| Compound | Symmetry | Case | Theory | Remark | Result |
|---|---|---|---|---|---|
| Ba₂V₃(PF₆)F₁₈ | R3m | - | ML-HSE06 | - | predicted electronic band gap 4.90 eV |
| amorphous Sn17Se70S13 | - | - | ML-r2SCAN+rVV10 | a learned potential made the glass | density 4.27 g/cm^3 |
| MgCo₂O₃ (011̄3) surface | P3̄m1 | - | ML-r2SCAN | - | ionization potential (IP) 3.76 eV |
| SrCuBiAs | P4/nmm | - | ML-r2SCAN+rVV10 | - | ħω_p 5.38 eV |
| Bi16MoSb15Te47Cl | Cm | - | ML-r2SCAN+rVV10 | - | formation enthalpy -0.18 eV atom⁻¹ |
| Y2PtAu | Pmc21 | (210) surface | ML-RPBE | - | adsorption energy of atomic sulfur at the GGA-RPBE level -2.34 eV |
| CaMgCdP2 | P3m1 | - | ML-r2SCAN | - | electronic dielectric permittivity ε_el (r2SCAN meta-GGA) 8.4 |
| LaTiS₃ | P2₁/m | sulfur vacancy migration, ion charge: -2, path: the easiest | ML-r2SCAN+U on a learned potential's paths | - | migration energy 0.84 eV |
| amorphous La37Nb34Lu20Si9 oxide | - | - | ML-r2SCAN+rVV10 | a learned potential made the glass | formation energy E_f -3.41 eV atom⁻¹ |
| K₂Te₃O₇ (11̄1) surface | P1̄ | - | ML-r2SCAN | - | ionization potential (IP) 5.60 eV |
| Ta6Mo7C2N13 | I4/mmm | - | ML-r2SCAN | - | formation enthalpy -0.79 eV atom⁻¹ |
| VPd2 on AlGaSb2(110) | - | - | ML-r2SCAN with HSE06 band edges | this method failed a lab check | Schottky barrier height for electrons 0.48 eV |